Surrogate-model predictions

Crystal, Symmetry, Case, Theory, Remark, Result
baddeleyite-type hafnium oxide, -, Ta substitutional on Hf adjacent to a P substitutional on Hf, surrogate hybrid DFT (HSE06), -, binding energy of the complex (isolated defects minus complex) for (P_{Hf}-Ta_{Hf})[4-] formed from P_{Hf}[3-] + Ta_{Hf}[1-] 0.02 eV
cubic diamond (carbon), -, substitutional Pt impurity adjacent to a substitutional Ag impurity, surrogate hybrid DFT (HSE06), shallow levels aren't counted, transition level ε(3-/2-) measured down from the CBM 0.49 eV
zircon-type hafnium silicate, -, interstitial Be atom adjacent to a Ni substitutional on Si, ML-predicted hybrid DFT (HSE06), -, binding energy of the complex (isolated defects minus complex) for (Ni_{Si}-Be_{i})[2+] formed from Ni_{Si}[0] + Be_{i}[2+] 0.51 eV
zinc-blende gallium arsenide, #216, Zr substitutional on Ga adjacent to a F substitutional on As, surrogate hybrid DFT (HSE06), -, binding energy of the complex (isolated defects minus complex) for (F_{As}-Zr_{Ga})[1+] formed from F_{As}[0] + Zr_{Ga}[1+] 0.82 eV